Estimated by a model fitted to DFT

Q: What does ML-HSE give for substitutional germanium on the molybdenum site next to substitutional oxygen on the sulfur site in molybdenite (MoS2) in P63/mmc, no. 194?
A: The pair binding energy for (Ge_Mo–O_S) (q = -1) from Ge_Mo (q = -1) + O_S (q = 0) (positive = bound) is 0.17 eV.

Q: What does ML-HSE give for substitutional beryllium on the indium site next to substitutional calcium on the gallium site in InGaZnO4 in P2/m, no. 10 (ordered alloy)?
A: The pair binding energy for (Be_In–Ca_Ga) (q = -2) from Be_In (q = -1) + Ca_Ga (q = -1) (positive = bound) is -0.02 eV.

Q: What does ML-estimated HSE give for aluminum on a lattice site next to a sodium interstitial in Ge?
A: The pair binding energy for n-type limit, E_F = E_c (positive = bound) is 0.38 eV.

Q: What does ML-HSE give for substitutional tantalum on the gallium site next to interstitial nitrogen in GaN?
A: The pair binding energy for (Ta_Ga–N_i) (q = 0) from Ta_Ga (q = +1) + N_i (q = -1) (positive = bound) is 1.86 eV.

Task: estimate the surrogate HSE result for Ti on Ga's site next to Ti on Ga's site in beta-Ga2O3 in C2/m.
Answer: pair binding energy for (Ti_Ga–Ti_Ga) (q = 0) from Ti_Ga (q = 0) + Ti_Ga (q = 0) (positive = bound) 0 eV

Task: estimate the ML-HSE result for Ca on In's site next to P on O's site in bixbyite In2O3 in Ia-3.
Answer: pair binding energy for E_F = E_v + E_g/2 (positive = bound) 2.54 eV

Task: estimate the ML-predicted HSE result for substitutional niobium on the zinc site next to a lithium interstitial in ZnO.
Answer: pair binding energy for (Nb_Zn–Li_i) (q = +3) from Nb_Zn (q = +2) + Li_i (q = +1) (positive = bound) -0.93 eV

Q: What does ML-estimated HSE give for substitutional phosphorus on the silicon site next to substitutional sulfur on the carbon site in β-SiC?
A: The pair binding energy for (P_Si–S_C) (q = +2) from P_Si (q = +1) + S_C (q = +2) + e⁻ (positive = bound) is -0.81 eV.

Q: What does surrogate HSE give for Nb on Hf's site next to interstitial F in monoclinic HfO2 in P21/c?
A: The pair binding energy for neutral defects (positive = bound) is 2.83 eV.

Task: estimate the ML-predicted HSE result for a chromium interstitial next to interstitial oxygen in monoclinic ZrO2.
Answer: pair binding energy for (Cr_i–O_i) (q = +4) from Cr_i (q = +3) + O_i (q = +1) (positive = bound) -0.31 eV

Q: What does ML-HSE give for substitutional fluorine on the arsenic site next to substitutional sodium on the gallium site in GaAs?
A: The pair binding energy for (F_As–Na_Ga) (q = 0) from F_As (q = +2) + Na_Ga (q = -2) (positive = bound) is 2.56 eV.

Task: estimate the ML-estimated HSE result for substitutional titanium on the boron site next to a beryllium interstitial in zinc-blende BAs.
Answer: pair binding energy for (Ti_B–Be_i) (q = 0) from Ti_B (q = 0) + Be_i (q = 0) (positive = bound) 0.34 eV